Crystal & Space group & System & Method & Remark & Result \\
\hline
Ca1 Hf2 Mn1 Se6 & Fdd2, orthorhombic & (311) surface, from the bulk band edges & ML-HSE & - & ionization energy 6.04 eV \\
C10H10O4S2 & I41 & - & ML-evGW0 & - & estimated bandgap 5.80 eV \\
β-Ga2O3/β-AlGaO3 interface (substrate: β-Al1.25In0.5Ga0.25O3(001)) & - & - & an ML model of a dielectric-dependent hybrid+SOC & this method failed a lab check & E_v(first layer) - E_v(second layer) 0.10 eV \\
Si0.75La0.14Al0.11O1.633N0.161 glass & - & - & ML-HSE & a learned potential made the glass & estimated band gap E_g including band-tail states 4.99 eV \\